Learned estimates of DFT results for possibly hypothetical materials (not first-principles results):

La2MnVO6 in P21/c
functional: ML-r2SCAN+U
distance to the next conduction band of its spin: 0.01 eV

tetragonal Heusler Rh₂MnSb
functional: ML-r2SCAN
elastic constant (C66): 102.3 GPa